Every entry in this file is a machine-learned estimate of what the listed functional would return, not a calculated or measured result. Some random noise has been added.

Property: pair stabilization energy (energy saved by combining two neutral defects into a neutral complex); system: Fe at a site normally held by Ge immediately neighbouring a substitutional La atom in Ge (Fd-3m); estimated HSE06 value: 1.5 eV.
Q: What is the estimated r2SCAN best-site segregation energy (interface minus semiconductor interior) for Ta2Co on Si(001) with an extra Nb atom between lattice sites at the interface (remark: an idealized interface)? A: -2.37 eV.
Turning to the Cu_i defect bound to a single Sn3V defect in Si, the estimated HSE06 incremental binding energy (separate cluster and interstitial minus the combined complex, all neutral) amounts to 1.9 eV.
Estimated r2SCAN relaxed separation energy per unit area for an interface holding Mg at an areal density of 4.9 nm^-2 between CuPd(110) and LaAlO3(10-14) (rhombohedral perovskite structure) (remark: not checked against measurements): about 1.0 J/m².
The table lists the estimated r2SCAN dopant segregation energy (best interface site relative to the semiconductor interior, negative if the interface is preferred) for ReSi (relaxed from COD 4124670) on Si(111) with C occupying one Si site at the interface (remark: an idealized interface) as 0.4 eV.
In the estimated r2SCAN+rVV10 description of an overlayer of Os(0001) on RuSi(110) (caesium chloride structure) with B impurities at 3.6e14 cm⁻² at the buried interface (remark: this method has passed no lab check, and failed one on pairs that react), the work of separation (relaxed, with the impurity staying on whichever surface gives the lower energy) is about 4.3 J/m².
The estimated HSE06 result for the interstitial trapping energy (energy before capture minus energy after, neutral charge states throughout) of a vacancy decorated with two C on adjacent substitutional sites in Si (Fd-3m) after capturing an interstitial Sc atom is 5.2 eV.
With exchange and correlation described by estimated HSE06, the neutral binding energy (referenced to the two isolated neutral defects, positive if pairing is favoured) for the Mg-on-Al substitution paired with a single Pt interstitial at nearest-neighbour distance in α-Al2O3 is about 6.39 eV.
Note on the 1NN complex of one S atom adsorbed on the sheet with the Pt-on-Mo substitution in monolayer MoS2: neutral-pair binding energy with estimated HSE06 is 1.1 eV.
For reference, the estimated r2SCAN work of separation after relaxation for Sn(100)/δ-MoN-type MoN(0001) with N at an areal density of 7.0 nm^-2 between film and substrate (remark: not checked against measurements) is 0.5 J/m².
Based on estimated HSE06, the pair binding energy for fluorite CeO2 with substitutional Si on the O site sitting right next to an interstitial F atom (remark: all defects neutral) is estimated at about 0.5 eV.
For the Na(110)/N-ended TaN(11-21) (ε-TaN structure) junction incorporating B at an areal density of 9.5 nm^-2 (remark: this method has passed no lab check, and failed one on pairs that react), the interfacial work of separation expected from estimated r2SCAN+rVV10 is about 1.70 J/m².
Checked the estimated HSE06 binding energy (drop in energy from two distant neutral defects to one neutral pair) for the first-neighbour pair formed by Cd on the Si sublattice and substitutional Fe on the Ge site in SiGe, ordered as zinc blende (the real alloy is random) and got 0.2 eV.
Question: For substitutional Bi at the boundary between Ge(001) and a film of Re (remark: an idealized interface), what is the segregation energy (dopant energy at the best interface site minus that inside the semiconductor) in estimated r2SCAN? Answer: -1.1 eV.
In estimated r2SCAN+rVV10, the relaxed separation energy per unit area associated with the interface between Mg(0001) and B-ended aluminium diboride-type VB2(0001) containing 2.0e14 H atoms per square centimetre (remark: this method has passed no lab check, and failed one on pairs that react) is 2.7 J/m².
For one Li atom in an interstitial position in the first coordination shell of a single Fe interstitial in silicon, the estimated HSE06 pair stabilization energy (energy saved by combining two neutral defects into a neutral complex) is 0.6 eV.
Result for the nearest-neighbour pair of a single Ca atom replacing Si and Pd substituting for Si in SiC (F-43m), estimated HSE06 level, association energy (energy released on pairing, with all species neutral): about 0.2 eV.
